Na6Pu5Np3Ag4Sn2F40 [No. 10] / ML-r2SCAN+U / predicted band gap including spin-orbit coupling 0.91 eV
BaRhSiH [No. 129] / ML-DFT (r2SCAN) / elastic stiffness C11 126 GPa